Approximate values from a learned model (not calculations)

Compound, Space group, System, Theory, Remark, Result
PdTe2/GeS monolayer contact, -, -, ML-r²SCAN+rVV10 with HSE06 band edges, this method failed a lab check, electron injection barrier 1.44 eV
Fm-3m KBr(110) deposited on I4_1/amd TiO2(112), -, -, ML-r²SCAN+rVV10 with HSE06 band edges, -, valence band step from the substrate to the film 0.94 eV
Al(111)/GeS monolayer contact, -, -, ML-r²SCAN+rVV10 with HSE06 band edges, this method failed a lab check, electron injection barrier 0.90 eV
amorphous SiO2/HfO2 stack with an oxide layer whose cations are 50% lithium and 50% rubidium, -, -, ML-r2SCAN, a learned potential made the glass; this method failed a lab check; the HfO2 is largely crystalline, ΔVT -1.609 V
paratellurite-structured TeO2(101)/Sr(111) interface, -, -, ML-r²SCAN+rVV10 with HSE06 band edges, -, electron injection barrier 1.34 eV
TlSr4SbO8, Cmmm, -, ML-HSE06, -, estimated bandgap energy 3.16 eV
Ca2As2O7, Fd-3m, -, ML-r2SCAN, -, static εr 16.5
MgRhF6, R-3, "(0001) face, from the bulk band edges", ML-r2SCAN, -, IP 8.98 eV
Co2FeAl, Fm-3m, (331) face, ML-r2SCAN, -, adsorption energy E_ads of O at the r2SCAN level -0.98 eV
NaCuCdS2, P3m1, -, ML-r2SCAN, -, electronic dielectric permittivity εel (r2SCAN meta-GGA) 6.46
PdBi2/BiOBr monolayer contact, -, -, ML-r²SCAN+rVV10, -, unrelaxed work of separation W_sep 0.28 J/m2
Ac2H4Se, R-3m, -, "ML-r²SCAN, quasi-harmonic to first order", -, direction-averaged linear expansion coefficient αL(300 K) computed with the r2SCAN functional 13.1 10⁻⁶/K
a-Si0.53Al0.47O1.537N0.152, -, -, ML-r²SCAN with HSE06's shift, a learned potential made the glass; this method failed a lab check, estimated optical band gap Eg from the Tauc plot 5.99 eV
CaHf0.25Sn0.75O3/AgTa0.25Nb0.75O3 on SrTiO3(001), -, -, an ML model of a dielectric-dependent hybrid with spin–orbit coupling, this method failed a lab check, conduction band step from the first layer to the second layer -2.05 eV
amorphous Ti46Mg22Y18Al14 oxynitride with 29% N, -, -, ML-r²SCAN+rVV10, a learned potential made the glass, elastic modulus (E) 135 GPa
a-Si34Zr11S48Te7, -, -, ML-r²SCAN+rVV10, a learned potential made the glass, mass density 2.71 g/cm3